Task: estimate the ML-DFT-r2SCAN result for Ca₄SiGePtO [Cmm2, no. 35].
Answer: elastic modulus 89 GPa

Q: What does ML-DFT-r2SCAN give for Zr₃PtC [I4/mmm, no. 139]?
A: The elastic modulus is 217 GPa.

Q: What does ML-r2SCAN+rVV10 give for K₃In₆Sb₂Si₄ [C2, no. 5]?
A: The elastic modulus is 46.5 GPa.

Q: What does ML-DFT-r2SCAN give for Ca₃Be₄Ge₄ [Immm, no. 71]?
A: The elastic modulus is 135 GPa.

Q: What does ML-r2SCAN+rVV10 give for AgInGeSe₄ [Pccm, no. 49]?
A: The elastic modulus is 38.2 GPa.

Task: estimate the ML-DFT-r2SCAN result for La₂O₂(SeO₄) [C2/c, no. 15].
Answer: elastic modulus 113 GPa

Q: What does ML-DFT-r2SCAN give for Tm2SnO5 [Pnma]?
A: The elastic modulus is 213 GPa.

Q: What does ML-r2SCAN+rVV10 give for Na₃TiAs₄ [Cmmm, no. 65]?
A: The elastic modulus is 46.9 GPa.